film of orthorhombic Bi2GeO5(100) on triclinic In4Sn3O12(100)
functional: ML-r2SCAN+rVV10
remark: this method failed a lab check
W_sep: 1.51 J/m²

film of orthorhombic TaNi3(010) on cubic MgAu(110), lattice match 4
functional: ML-r2SCAN+rVV10
remark: this method failed a lab check
W_sep: 3.23 J/m²

film of cubic NaF(100) on hexagonal Re(10-10)
functional: ML-r2SCAN+rVV10
remark: this method failed a lab check
W_sep: 0.70 J/m²

film of tetragonal CuAu(101) on orthorhombic Ca2Ge(100)
functional: ML-r2SCAN+rVV10
remark: this method failed a lab check
W_sep: 1.59 J/m²

film of cubic TiN(100) on cubic AlP(111)A
functional: ML-r2SCAN+rVV10
remark: this method failed a lab check
W_sep: 1.31 J/m²

film of orthorhombic LaBO3(101) on cubic RuSi(100), lattice match 2
functional: ML-r2SCAN+rVV10
remark: this method failed a lab check
W_sep: 1.16 J/m²

film of cubic SrTiO3(110) on hexagonal CdS(10-10)
functional: ML-r2SCAN+rVV10
remark: this method failed a lab check
W_sep: 0.66 J/m²

film of hexagonal Re(0001) on rhombohedral Ga2O3(01-12)
functional: ML-r2SCAN+rVV10
remark: this method failed a lab check
W_sep: 2.28 J/m²

film of hexagonal Nb5N6(10-10) on trigonal HfS2(0001)
functional: ML-r2SCAN+rVV10
remark: this method failed a lab check
W_sep: 1.62 J/m²

film of tetragonal CuAlSe2(110) on monoclinic As2Se3(010), lattice match 2
functional: ML-r2SCAN+rVV10
remark: this method failed a lab check
W_sep: 0.30 J/m²

film of orthorhombic NiSi(111) on hexagonal MoS2(0001)
functional: ML-r2SCAN+rVV10
remark: this method failed a lab check
W_sep: 0.95 J/m²

film of TaN(10-10) (P-6m2) on cubic K(111)
functional: ML-r2SCAN+rVV10
remark: this method failed a lab check
W_sep: 1.10 J/m²

film of hexagonal Ta2AlC(0001) on orthorhombic BiNbO4(010)
functional: ML-r2SCAN+rVV10
remark: this method failed a lab check
W_sep: 2.19 J/m²

film of tetragonal ZrO2(001) on hexagonal CaAgAs(10-10)
functional: ML-r2SCAN+rVV10
remark: this method failed a lab check
W_sep: 1.26 J/m²

film of tetragonal ThOTe(001) on orthorhombic ZrO2(100)
functional: ML-r2SCAN+rVV10
remark: this method failed a lab check
W_sep: 0.44 J/m²

film of orthorhombic Ta3N5(110) on orthorhombic P(010)
functional: ML-r2SCAN+rVV10
remark: this method failed a lab check
W_sep: 0.54 J/m²

P63/mmc BN(0001) on I-42d CuAlSe2(101), fit 2
functional: ML-r2SCAN+rVV10
remark: this method failed a lab check
W_sep: 0.23 J/m²

film of tetragonal Ca2ZnN2(110) on orthorhombic YScO3(001)
functional: ML-r2SCAN+rVV10
remark: this method failed a lab check
W_sep: 1.37 J/m²

film of orthorhombic HfSi2(010) on trigonal AlPO4(0001), lattice match 3
functional: ML-r2SCAN+rVV10
remark: this method failed a lab check
W_sep: 2.17 J/m²

film of hexagonal Cr2AlC(0001) on trigonal ZrSe2(0001)
functional: ML-r2SCAN+rVV10
remark: this method failed a lab check
W_sep: 1.98 J/m²

Cmcm ZrGe2(010) on I4/m XeIF7(112)
functional: ML-r2SCAN+rVV10
remark: this method failed a lab check
W_sep: 4.28 J/m²

film of cubic Ag(100) on orthorhombic Bi2SiO5(100)
functional: ML-r2SCAN+rVV10
remark: this method failed a lab check
W_sep: 0.98 J/m²

film of monoclinic ZrTe3(10-1) on cubic ScPt(111)
functional: ML-r2SCAN+rVV10
remark: this method failed a lab check
W_sep: 1.75 J/m²

film of tetragonal MnF2(100) on cubic HfPdSn(110)
functional: ML-r2SCAN+rVV10
remark: this method failed a lab check
W_sep: 1.66 J/m²

Fm-3m Ar(100) on Pna21 BiInO3(110)
functional: ML-r2SCAN+rVV10
remark: this method failed a lab check
W_sep: 0.12 J/m²

film of tetragonal Ta2Ni(211) on cubic Pd(111)
functional: ML-r2SCAN+rVV10
remark: this method failed a lab check
W_sep: 5.48 J/m²

film of cubic Ag(111) on tetragonal SnO2(110)
functional: ML-r2SCAN+rVV10
remark: this method failed a lab check
W_sep: 1.27 J/m²

P63mc GaN(11-20) on Fm-3m YN(100)
functional: ML-r2SCAN+rVV10
remark: this method failed a lab check
W_sep: 1.37 J/m²

film of cubic Mg2Sn(111) on cubic CaO(100)
functional: ML-r2SCAN+rVV10
remark: this method failed a lab check
W_sep: 0.74 J/m²

film of cubic CaO(100) on hexagonal Ru(10-10), lattice match 2
functional: ML-r2SCAN+rVV10
remark: this method failed a lab check
W_sep: 1.45 J/m²

film of rhombohedral LaCuO2(01-12) on tetragonal TaMoN(001)
functional: ML-r2SCAN+rVV10
remark: this method failed a lab check
W_sep: 1.32 J/m²

film of cubic KBr(100) on tetragonal SnO2(100)
functional: ML-r2SCAN+rVV10
remark: this method failed a lab check
W_sep: 0.39 J/m²